Surrogate-model predictions (not calculations)

Calculations on monolayer MoS2 on Pt(100) with ML-r2SCAN+rVV10 with HSE06 band edges (remark: this method failed a lab check) yield a barrier height Φ_Bn of 0.91 eV.

Calculations on Zr5Al3C(0001) with a Te(10-10) overlayer, coincidence cell 2 with ML-r2SCAN+rVV10 (remark: this method failed a lab check) yield an interfacial work of separation of 2.90 J/m2.

Calculations on Pd(111) on MoSi2(001) with ML-r2SCAN+rVV10 (remark: this method failed a lab check) yield an interfacial work of separation of 4.58 J/m2.

With ML-r²SCAN, we obtain for a neutral N vacancy in MgNi6ZnN2 (Fm-3m) (N-rich) a formation energy E_f of 0.76 eV.

Calculations on melt-quenched amorphous Si0.63Ca0.25B0.12O1.336N0.236 with ML-r2SCAN with HSE06's shift (remark: a learned potential made the glass; this method failed a lab check) yield a predicted Tauc band gap of 5.90 eV.

Calculations on Rb2NaInH4 (P2/m, No. 10) with ML-HSE yield a predicted bandgap energy of 2.23 eV.

With ML-r2SCAN+rVV10, we obtain for amorphous Si90Co10 oxynitride with 51% N (remark: a learned potential made the glass) a formation energy relative to the pure elements of -1.83 eV atom⁻¹.

Calculations on Ra3SrHfZr3O12 (P4/mmm) with ML-r²SCAN yield a high-frequency dielectric constant of 4.45.

With ML-r²SCAN, we obtain for melt-quenched amorphous 69ZrO2·18SrO·13TiO2 (remark: a learned potential made the glass) an ε(0) of 21.1.

Calculations on SrMgCdP2(20-1) surface (P21/m, No. 11) with ML-r²SCAN yield an ionization potential of 3.90 eV.

With ML-r2SCAN+rVV10 with HSE06 band edges, we obtain for a lanthanum-on-mercury substitution in ordered Hg0.5Cd0.5Te0.5Se0.5 (R3m, No. 160) (remark: further charges may be stable) a trap level E_t − E_v (+/0) of 0.36 eV.

Calculations on a film of K2S(111) on rhombohedral LaAlO3(0001) with ML-r2SCAN+rVV10 with HSE06 band edges yield an E_v(K2S) - E_v(LaAlO3) of 2.47 eV.